yttrium nickel germanide (Y6NiGe2) [P-62m], (11-21) slab; ML-PBEsol; specific surface energy: 1.13 J/m^2
Sr2Ag2SeSF2 [Pmma]; ML-r2SCAN+rVV10; shear modulus μ: 29.5 GPa
Al3MoO6 [Ia-3], interstitial N; an ML model of the study of a defect (r2SCAN, against HSE06's band edges) (remark: further charges may be stable); defect formation energy at mid-gap under the most favorable growth conditions: 5.68 eV
C9H9BrCuN5(10-1) surface [P-1]; ML-r²SCAN; specific surface energy: 0.08 J/m^2
Te2MgCdBi2 [P-4m2]; ML-r2SCAN+rVV10; compression modulus: 34.9 GPa
lithium magnesium oxide (Li6MgO4) [P4_2/nmc]; ML-r2SCAN, quasi-harmonic to first order; average linear CTE at 300 K (r2SCAN): 17.2 ×10⁻⁶ K⁻¹
intermetallic NbMoPd6(112) surface [Pmm2]; ML-r²SCAN; specific surface energy: 1.93 J/m^2
beryllium cadmium telluride (Be3CdTe4) [P1]; ML-r²SCAN; compression modulus: 53 GPa